compound & space group & case & method & remark & result \\
\hline
GaP/In0.25Al0.1875Ga0.5625P heterojunction, (001) orientation, at the in-plane lattice constant of AlAs0.1875P0.8125 & - & - & ML-HSE06 + SOC & this method failed a lab check & valence band offset ΔEv (positive if lower in In0.25Al0.1875Ga0.5625P) 0.1 eV \\
AlAs0.5625P0.4375/Ge heterojunction, (110) orientation, at the in-plane lattice constant of GaP0.875Sb0.125 & - & - & ML-HSE06 + SOC & this method failed a lab check & valence band offset ΔEv (positive if lower in Ge) -1.6 eV \\
cesium selenate(102) & #62 & - & ML-r2SCAN+rVV10 & - & specific surface energy 0.4 J/m2 \\
Ag2 Er1 Se4 Tb1 & #35 & Ru_Ag, defect formation energy minimized over growth conditions & ML-r2SCAN with HSE06 band edges & further charges may be stable & defect formation energy at mid-gap 1.9 eV \\
Mg0.3125Zn0.6875O/In0.0625Al0.75Ga0.1875N heterojunction, (0001) orientation, at the in-plane lattice constant of Al0.75Ga0.25N & - & - & ML-HSE06 + SOC & this method failed a lab check & conduction band offset ΔEc (positive if lower in Mg0.3125Zn0.6875O) 0.7 eV \\
In1 Mo1 O4 & #13 & Re_Mo & ML-HSE & further charges may be stable & (0/+) thermodynamic transition level above the valence band edge 1.1 eV \\
film of crystalline ScMoN2 on HfO2 & - & - & ML-r²SCAN & a learned potential made the glass & work of separation with slabs frozen at the interface geometry 2.0 J/m2 \\
Mg1 O7 Zr3(001) & #11 & from the bulk band edges & ML-HSE & - & E_vac − E_VBM 7.7 eV \\
C1 Cs4 I3 N1 & #8 & - & ML-r²SCAN & - & static dielectric constant 6.2 \\
non-crystalline Si70N26O4 (2.246 g/cm3) & - & - & ML-r2SCAN+rVV10 & a learned potential made the glass & modulus of elasticity 120 GPa \\
non-crystalline 44.9Al2O3-26.1ZrO2-20.3MgO-8.7HfO2 (mol%) & - & - & ML-r2SCAN+rVV10 & a learned potential made the glass & modulus of elasticity 146 GPa \\
terbium hydroxide & #176 & - & ML-HSE & 4f levels left out & predicted bandgap energy 5.4 eV \\